Machine-learning estimates, not calculations

4H-SiC, Sb_C substitutional defect as a nearest neighbour of an extra H atom between lattice sites by estimated HSE06 (remark: shallow levels aren't counted) -> E(+2/0) − E_VBM 1.29 eV